Neither calculated nor measured, every value below is a machine-learned model's estimate of what the named method would find. Some random noise has been added.

For Ru on Ge's site next to interstitial N in zinc-blende SiGe (F-43m, an ordered alloy), the binding energy (positive if they attract) (between neutral defects) expected from ML-predicted HSE06 is 1.08 eV.
Based on ML-predicted HSE06, the binding energy of the complex for neutral defects (energy released on pairing) for N on Ge's site next to interstitial W in diamond-cubic Ge (Fd-3m) is estimated at 3.2 eV.
Checked the ML-predicted HSE06 complex binding energy for neutral pair from neutral constituents (energy cost of separating the pair) for Br at the Ge position adjacent to O in an interstitial position in zinc-blende Si0.5Ge0.5 (F-43m, an ordered alloy) and got about 2.5 eV.
Next is a Ni–Ge defect pair (NiSi–GeSi) in silicon, where ML-predicted HSE06 puts the Eb for neutral defects (positive = bound) at 0.1 eV.
Turning to interstitial Cl neighboring a substitutional Pd atom in diamond cubic Si, the ML-predicted HSE06 binding energy (positive if they attract) (between neutral defects) amounts to about 1.59 eV.
The short answer is that the ML-predicted HSE06 pairing energy (neutral pair from neutral constituents, positive if bound) for interstitial Ti next to interstitial Zr in diamond cubic Si (Fd-3m) is 0.9 eV.
Note on the (Cd_{Ge} + Cr_{Ge}) complex in zinc-blende Si0.5Ge0.5 (modeled as an ordered alloy): binding energy of the complex (neutral defects, positive means attraction) with ML-predicted HSE06 is 0.7 eV.
